Predictions of a model fitted to DFT for possibly hypothetical materials (not simulated directly):

With ML-r2SCAN, we obtain for Ca4Ti4Si3GeO20 (P-1) a maximum phonon gap of 63 cm^-1. Calculations on Ba<sub>2</sub>H<sub>4</sub>SnBi<sub>3</sub> (#115) with ML-r2SCAN+rVV10 yield an unscreened Drude ħω_p of 4.06 eV. Calculations on Tl<sub>3</sub>Nb<sub>2</sub>Br<sub>9</sub> (#194) with ML-HSE06 yield a predicted minimum direct band gap of 1.35 eV. With ML-r2SCAN+rVV10, we obtain for SrPd<sub>2</sub>Bi<sub>2</sub> (#129) an imaginary part of the interband dielectric function at 3 eV of 8.4. With ML-r2SCAN, we obtain for RbTa<sub>5</sub>O<sub>13</sub> (#57) an energy of cohesion of 7.15 eV atom⁻¹. Calculations on the neutral v<sub>Sn</sub> defect in SrHfSnS<sub>5</sub> (#14) with ML-r2SCAN yield a vacancy-induced change in total magnetic moment of -0.002 μ_B. With ML-r2SCAN+U, we obtain for Cu<sub>3</sub>WO<sub>6</sub> (#205) a spontaneous magnetization of 0.006 T. With ML-HSE06, we obtain for In<sub>2</sub>AlCrSe<sub>6</sub> (#15) a predicted minimum direct band gap of 1.48 eV.